Machine-learning estimates, not calculations

surrogate HSE06 run on zinc-blende CdTe, interstitial La carrying total charge +3 finished: migration barrier = 1.17 eV
ML-predicted HSE06 run on HfZrO4 (space group Pc), complex of As on the Zr sublattice and substitutional C on the O site at nearest-neighbour separation, an ordered alloy finished: neutral-state association energy = 2.83 eV
ML-estimated HSE06 run on tetragonal SnO, nearest-neighbor pair of a Ti atom occupying a Sn site and As replacing an O atom finished: reaction energy gain for As_O(-1) + Ti_Sn(0) → As_O–Ti_Sn(-1) = 0.09 eV
ML-predicted r2SCAN run on WS2, +3 state of Lu_int, bulk 2H finished: kinetic barrier to long-range diffusion = 1.45 eV
ML-predicted HSE06 run on β-Ga2O3, selenium substituting for oxygen beside a magnesium atom occupying a gallium site finished: equilibrium binding energy at mid-gap = -0.08 eV
estimated HSE06 run on hexagonal La2O3 (space group P-3m1), substitutional Ba on the La site directly beside the Be-on-La substitution finished: association energy for Ba_La(-1) + Be_La(-3) → Ba_La–Be_La(-4) = -0.05 eV
ML-predicted r2SCAN run on bixbyite Sc2O3, interstitial Sb atom, q = +3 finished: activation energy for migration = 1.74 eV
surrogate HSE06 run on cubic BN, nearest-neighbor pair of an extra, interstitial chlorine atom and a silicon atom occupying a boron site (remark: shallow levels aren't counted) finished: +2/+1 thermodynamic level (from VBM) = 2.71 eV
estimated HSE06 run on monoclinic ZrO2 (space group P21/c), interstitial Fe as a nearest neighbour of substitutional La on the Zr site (remark: shallow levels aren't counted) finished: 0/-1 ionization level above the VBM = 3.9 eV
estimated HSE06 run on silicon, one O atom in place of a host Si atom adjacent to Bi on the Si sublattice (remark: shallow levels aren't counted) finished: E_C − ε(0/-1) = 0.15 eV
ML-r2SCAN run on 3C-SiC, Au_i(-1) finished: migration energy = 1.77 eV
estimated HSE06 run on bixbyite In2O3 (space group Ia-3), H interstitial beside Re replacing an In atom (remark: shallow levels aren't counted) finished: ε(+3/+2) referenced to the valence band edge = 1.97 eV
surrogate HSE06 run on bixbyite Y2O3, Ca_Y-Co_i pair finished: charge-conserving binding energy for Ca_Y(-1) + Co_i(0) → Ca_Y–Co_i(-1) = 0.18 eV
ML-r2SCAN run on α-Al2O3, W_Al with a neighbouring V_Al [-2] finished: kinetic barrier to long-range diffusion = 2.94 eV
ML-HSE06 run on wurtzite AlN, first-neighbour pair formed by La at a site normally held by Al and a single Mn interstitial finished: energy released by the reaction La_Al(0) + Mn_i(0) → La_Al–Mn_i(0) = 0.31 eV
ML-estimated HSE06 run on alpha-quartz GeO2 (space group P3121), substitutional Cu on the Ge site paired with As occupying one O site at nearest-neighbour distance (remark: shallow levels aren't counted) finished: thermodynamic 0/-1 level above the valence band = 3.17 eV
ML-estimated HSE06 run on hafnon, HfSiO4, Y_Si substitutional defect directly beside the O vacancy (remark: shallow levels aren't counted) finished: 0/-1 charge-state transition energy above the VBM = 4.36 eV
ML-HSE06 run on ZnTe (space group F-43m), nearest-neighbor pair of a nickel atom at an interstitial site and a Ca_Zn substitution finished: binding energy (positive if they attract) (Fermi level at mid-gap) = 0.17 eV
ML-estimated r2SCAN run on BAs, Zr_B with a neighbouring V_B, q = -2, zinc-blende finished: migration barrier = 3.82 eV
ML-HSE06 run on Si2N2O (space group Cmc21), substitutional Be on the Si sublattice beside B in place of one Si atom (remark: shallow levels aren't counted) finished: transition level above valence band (0/-1) = 1.2 eV
surrogate HSE06 run on zinc-blende GaAs, nearest-neighbour pair of one Ta atom in place of a host Ga atom and P at a site normally held by Ga (remark: shallow levels aren't counted) finished: ε(+3/+2) referenced to the valence band edge = 0.15 eV
ML-predicted HSE06 run on rutile SnO2 (space group P42/mnm), zinc atom occupying a tin site beside potassium in place of one tin atom (remark: shallow levels aren't counted) finished: transition level below conduction band (-3/-4) = 0.5 eV
ML-HSE06 run on MoS2 (space group P63/mmc), tantalum migration by the interstitial mechanism, bulk 2H, charge 0 finished: migration energy = 1.59 eV
estimated HSE06 run on InGaZnO4 (space group P2/m), Y on In's site next to a vacancy of Ga, an ordered alloy finished: binding energy for E_F pinned at mid-gap = 0.19 eV
surrogate HSE06 run on Ge (germanium), substitutional gallium impurity next to vanadium in an interstitial position finished: pair binding energy (Ga_Ge⁻¹ + vanadium_i⁺² -> (Ga_Ge–vanadium_i)⁺¹, positive = bound) = 0.8 eV
ML-predicted HSE06 run on zinc-blende SiGe (space group F-43m), Au on Si's site next to Na on Ge's site, an ordered alloy finished: binding energy (positive if they attract) (Au_Si(0) + Na_Ge(-1) → Au_Si–Na_Ge(-1)) = 1.43 eV
ML-r2SCAN run on Ru, substitutional P on the Ru sublattice diffusing with a Ru vacancy, hcp finished: diffusion barrier = 1.75 eV
surrogate r2SCAN run on GaP (space group F-43m), Mn(i) [+2], zinc-blende finished: kinetic barrier to long-range diffusion = 0.88 eV
estimated HSE06 run on zinc-blende InP, nearest-neighbor pair of the In vacancy and Nb on the In site (remark: shallow levels aren't counted) finished: thermodynamic charge transition level (0/-1) from the valence band = 0.65 eV
estimated HSE06 run on baddeleyite-type HfO2, one N atom in place of a host O atom immediately neighbouring the As-on-O substitution finished: binding energy (positive if they attract) (As_O(+2) + N_O(-1) → As_O–N_O(+1)) = 1.95 eV
ML-r2SCAN run on Cu2O, Sb on interstitial sites in charge state +1, cuprite finished: migration barrier = 0.5 eV
ML-predicted HSE06 run on zinc-blende AlAs (space group F-43m), Br on As's site next to interstitial F (remark: shallow levels aren't counted) finished: thermodynamic +1/-1 level above the valence band = 1.84 eV